Estimates, from a fitted model

For each compound: ML-estimated formation enthalpy [eV per atom]; ML-estimated thermal conductivity k [W/(cm K)]; ML-estimated bulk modulus [GPa]; ML-estimated Debye temperature θ_D [K]; ML-estimated volume per atom V₀ [Å³]
Si0.98Tl0.02 (Fd-3m): -0.01 0.35 92 550 20.4
B17H14S2: -0.17 0.052 14.0 370 10.56
Dy5Re2O12: -3.19 0.029 169 400 13.09
CsEuGdCl6: -2.61 0.008 21.9 170 30.1
SiSbAsO7: -1.94 0.064 68 450 12.79
AlSn3: -0.08 0.38 54 210 24.6
Tl2Se3: -0.23 0.0054 22.2 130 28.1
Rb2Ni2GeO5: -1.68 0.029 57 310 15.96
O9S3Sc2: -2.26 0.038 18.1 290 15.29
CsAuCl4: -1.09 0.0069 12.1 110 31.0
Na3Pb2Te2: -0.63 0.010 20.8 150 31.1
Na7B13: -0.05 0.33 75 720 12.13
CrCsO2: -2.07 0.027 64 290 17.67
RbGa2As5SeO18: -1.58 0.025 47.7 360 14.08
LiEuF4: -3.86 0.035 73 360 12.19
Si2S: -0.38 0.17 39.0 410 20.4
KTlF2: -2.27 0.009 28.0 190 20.6
Mo1.52Pt0.48: -0.12 0.17 293 350 15.44
YW3MoN9: -0.52 0.062 150 390 12.92
Tm3Al5O12: -3.68 0.09 190 640 10.60
Ba2Br10Ca3: -2.44 0.0075 22.7 170 33.7
RbCo3: 0.18 0.15 50.0 210 19.42
Br6Rb3Sm: -2.11 0.0062 12.7 130 40.3
cubic Cs2NaTbCl6 (Fm-3m): -2.50 0.0075 21.0 190 31.1